Estimated by a model fitted to DFT

formula  case  theory  remark  result
monoclinic HfO2  first-neighbour pair formed by a single Fe atom replacing Hf and Sn occupying one Hf site  ML-estimated HSE06  -  binding energy (positive if they attract) (Fe_Hf(0) + Sn_Hf(0) → Fe_Hf–Sn_Hf(0)) 0.04 eV
theta-Al2O3  Hf on Al's site next to Te on O's site  ML-HSE06  shallow levels aren't counted  ε(+2/+1) measured down from the conduction band edge 5.27 eV